The numbers that follow are not calculations or measurements: all are machine-learned estimates of what the specified method would give. Some random noise has been added.

Checked the estimated r2SCAN relaxed work of separation for Pt(001) on Re-ended rhenium diboride-type ReB2(0001) with 1.4e15 B atoms per square centimetre between them (remark: not checked against measurements) and got about 4.1 J/m².
With estimated r2SCAN+rVV10, the work of separation for In(101) on Ti5Si3(10-10) (Mn5Si3 structure) with 1.3e15 B atoms per square centimetre trapped beneath the film (remark: this method has passed no lab check, and failed one on pairs that react) is 1.71 J/m2.
The estimated r2SCAN+rVV10 number for the relaxed work of separation (impurity left on the energetically preferred surface) of La(111) on MnP-type PdSi(011) with Al at 13.6 atoms per nm² where the two meet (remark: this method has passed no lab check, and failed one on pairs that react) is about 2.7 J/m².
Turning to Mg(0001) on calcium hexaboride-type LaB6(111) with 4.2 atoms/nm² of O trapped beneath the film (remark: this method has passed no lab check, and failed one on pairs that react), the estimated r2SCAN+rVV10 work of adhesion (energy per area to part the interface into relaxed surfaces, leaving the impurity where the energy is lower) amounts to 0.93 J/m2.
In this work, the relaxed work of separation for a film of Mo(110) on tetragonal zirconia-type HfO2(101) with 1/4 ML of H at the interface (remark: this method failed a lab check: a work of adhesion's change between two substrates) at the estimated r2SCAN+rVV10 level is 1.5 J/m².
Estimated r2SCAN relaxed work of separation (impurity left on the energetically preferred surface) for Ni(001) in contact with RuO2(110) (rutile structure) across an interface containing Ti at 0.46 monolayer coverage (remark: not checked against measurements): 2.3 J/m².
Estimated r2SCAN+rVV10 predicts the work of separation (relaxed separated slabs minus the joined interface, per unit area, with the impurity on its preferred side) for a film of Ni(001) on SrO-ended SrTiO3(001) (cubic perovskite structure) with 5.3 atoms of B per square nanometre at the interface (remark: this method failed a lab check: a work of adhesion's change between two substrates) to be about 2.38 J/m².
According to estimated r2SCAN, the interfacial work of separation for RuAl(110)/NiGe(011) (MnP structure) with a sheet density of 9.8e14 N atoms per cm² between film and substrate (remark: not checked against measurements) equals about 1.18 J/m².
The relaxed adhesion energy (work per area to split the interface, minimized over which surface keeps the impurity) for the Ag(111)/GeO2(101) (rutile structure) boundary decorated with 1.3e15 atoms/cm² of O (remark: this method failed a lab check: a work of adhesion's change between two substrates), according to estimated r2SCAN+rVV10, is 0.7 J/m².
The short answer is that the estimated r2SCAN separation energy per unit area (after relaxation, impurity kept on the side that minimizes the energy) for the CuZn(110)-on-CoSi(110) (FeSi structure) interface carrying O impurities at 9.2e14 cm⁻² (remark: not checked against measurements) is 1.4 J/m².
The estimated r2SCAN number for the work of separation of Zn(0001)/scheelite-type SrMoO4(001) with C at 0.20 monolayer coverage between film and substrate (remark: not checked against measurements) is 0.11 J/m2.
The work of separation (relaxed separated slabs minus the joined interface, per unit area, with the impurity on its preferred side) that estimated r2SCAN+rVV10 assigns to the Au(001)/CrB-type TaB(101) boundary decorated with B at an areal density of 2.5 nm^-2 (remark: this method has passed no lab check, and failed one on pairs that react) is 3.2 J/m².
When the In(101)/Al-ended Ti2AlN(0001) (211 MAX structure) interface with 5.8e14 atoms/cm² of O (remark: not checked against measurements) is treated with estimated r2SCAN, the relaxed film-substrate work of separation is about 0.46 J/m².
Question: For a layer of Ru(0001) on a substrate of Si-ended X1 oxyorthosilicate-type La2SiO5(010) with 1.1e15 atoms/cm² of Mg sandwiched between them (remark: this method failed a lab check: a work of adhesion's change between two substrates), what is the impurity-modified work of separation in estimated r2SCAN+rVV10? Answer: 1.38 J/m².
[estimated r2SCAN] The relaxed separation work for a layer of Sn(100) on a substrate of LiF(001) (rock salt structure) with O at a dose of 9.9e14 cm^-2 sandwiched between them (remark: not checked against measurements) is 0.1 J/m2.
Method: estimated r2SCAN; property: film-substrate work of separation (including relaxation, with the impurity remaining on the surface where it is more stable); structure: Cu(111) on NiGe(111) (MnP structure) with C at 2/3 monolayer coverage where the two meet (remark: not checked against measurements); value: 1.08 J/m2.
Applied to niobium monoxide-type NbO(110) coated with Ti(0001), with 7.3 C atoms per square nanometre at the boundary (remark: not checked against measurements), estimated r2SCAN gives the work of separation after relaxation as about 3.8 J/m2.
